# Surrogate-model predictions for real and hypothetical materials

1. RhHg₂Mg₆ (Immm): ML-DFT-r2SCAN R(633 nm) 69 %
2. CrAmSi₂ (Cmcm): ML-DFT-r2SCAN R(633 nm) 49 %
3. Al₄PdCuSc₂ (Amm2): ML-DFT-r2SCAN R(633 nm) 57 %
4. Sr2Ru2B2C (C2/m): ML-DFT-r2SCAN R(633 nm) 37 %
5. ZnMoZr₂ (P4/mmm): ML-DFT-r2SCAN R(633 nm) 48 %
6. Rh₃CaSi₇ (R3̄c): ML-DFT-r2SCAN R(633 nm) 47 %
7. Te₃Au₄W₂ (C2/m): ML-DFT-r2SCAN R(633 nm) 47 %
8. MoMgY₂C₃ (Cm): ML-DFT-r2SCAN R(633 nm) 41 %
9. ZnIn₂ (I4/mcm): ML-DFT-r2SCAN R(633 nm) 89 %
10. Y7Pd2In2 (Immm): ML-DFT-r2SCAN R(633 nm) 54 %
11. RhCo₉Ta₄Er (Pm): ML-DFT-r2SCAN R(633 nm) 58 %
12. AlMg₃Sr (P2₁/m): ML-DFT-r2SCAN R(633 nm) 68 %
13. Au₄Sr₂In (Immm): ML-DFT-r2SCAN R(633 nm) 58 %
14. MoAu (Pm-3m): ML-DFT-r2SCAN R(633 nm) 59 %
15. Pt₂Ir₃Ga₂Sc₂Hf₃ (P6̄m2): ML-DFT-r2SCAN R(633 nm) 49 %
16. Ni₄Ga₃ScY₁₀B (Immm): ML-DFT-r2SCAN R(633 nm) 50 %